the Ba<sub>2</sub>CS(10-11) surface (R-3m) was studied in ML-DFT-r2SCAN, where its vacuum work function equals 2.21 eV.

CsRb<sub>2</sub>InAs<sub>2</sub> (Ibam) was studied in ML-r2SCAN+rVV10, where its bulk elastic modulus equals 18.6 GPa.

Within ML-r2SCAN+rVV10, the (331) surface of Rb2PaTiTe6 (Fm-3m) is found to have a vacuum work function of 4.60 eV.

the InAs<sub>1−x</sub>P<sub>x</sub> (x = 0.5)/In<sub>0.5625</sub>Al<sub>0.4375</sub>As<sub>0.125</sub>P<sub>0.875</sub> heterojunction grown on InP(001) was studied in ML-HSE06 + spin-orbit coupling (remark: this method failed a lab check), where its conduction band offset of the second layer with respect to the first layer equals 0.70 eV.

Within an ML model of a dielectric-dependent hybrid + spin-orbit coupling, the La<sub>x</sub>Y<sub>1−x</sub>LuO<sub>3</sub> (x = 0.5)/SrSnO<sub>3</sub> heterojunction grown on KTaO<sub>3</sub>(001) (remark: this method failed a lab check) is found to have a valence band offset of the first layer with respect to the second layer of 1.27 eV.

VO<sub>2</sub>F<sub>2</sub> (Cmcm) was studied in ML-DFT-HSE06, where its predicted energy gap equals 3.22 eV.

Boron-site silicon (Si<sub>B</sub>) in CaMgB<sub>14</sub> (Imma) was studied in ML-r2SCAN with HSE06 band edges (remark: further charges may be stable), where its trap level E<sub>t</sub> − E<sub>v</sub> (+/0) equals 1.73 eV.

amorphous yttrium niobium silicon oxide (Y<sub>0.56</sub>Nb<sub>0.24</sub>Si<sub>0.2</sub>O<sub>1.84</sub>) was studied in ML-r2SCAN+rVV10 (remark: a learned potential made the glass), where its formation energy E<sub>f</sub> equals -3.47 eV atom⁻¹.

Within ML-r2SCAN and r2SCAN+rVV10, Ba2SiSe4 (Pnma) is found to have a low-frequency dielectric constant of 15.2.

Within ML-r2SCAN+rVV10, amorphous As17Se79Te4 (remark: a learned potential made the glass) is found to have a formation energy E<sub>f</sub> of 0.05 eV atom⁻¹.

TiNiRh<sub>2</sub> (P4<sub>2</sub>/mmc) was studied in ML-DFT-r2SCAN, where its predicted energy gap equals 0.00 eV.

Within ML-r2SCAN with HSE06's shift, amorphous Te-Se-Si (17 at.% Se and 14 at.% Si, balance Te) (remark: a learned potential made the glass; this method failed a lab check) is found to have a predicted Tauc gap of 0.74 eV.

bilayer LaPSe4 was studied in ML-r2SCAN+rVV10 (remark: this method failed a lab check), where its energy per unit area required to separate the layers equals 0.251 J/m².

Li10NbZn6Sb3S3O18 (P-1) was studied in ML-DFT-r2SCAN, where its predicted energy gap equals 2.48 eV.

LiGeSbSe3 (P1) was studied in ML-r2SCAN and r2SCAN+rVV10, where its low-frequency dielectric constant equals 45.7.

amorphous gallium zirconium oxide (Ga<sub>0.71</sub>Zr<sub>0.29</sub>O<sub>1.645</sub>) was studied in ML-DFT-r2SCAN (remark: a learned potential made the glass), where its static dielectric constant equals 14.4.